1. Rb7AsSe2 (P63/mmc): ML-r²SCAN+rVV10 magnetic moment 0.000 μB per atom
2. La2Ag2O5 (C2/m): ML-r2SCAN meta-GGA magnetic moment 0.000 μB per atom
3. NpTaCu3Cl2O7 (P1): ML-r2SCAN meta-GGA magnetic moment 0.005 μB per atom
4. strontium ferrate(VI) (Pc): ML-r²SCAN+rVV10 magnetic moment 0.000 μB per atom
5. Pr2MoN2 (P-1): ML-r2SCAN meta-GGA (remark: 4f moments left out) magnetic moment 0.000 μB per atom
6. ordered Mn2Fe3CoSi2.25Ge0.75 (Pm): ML-r2SCAN meta-GGA magnetic moment 1.236 μB per atom
7. Cs2Zn3S4 (I-4): ML-r2SCAN meta-GGA magnetic moment 0.000 μB per atom
8. CuAl2Po3I (Cm): ML-HSE06 hybrid DFT magnetic moment 0.000 μB per atom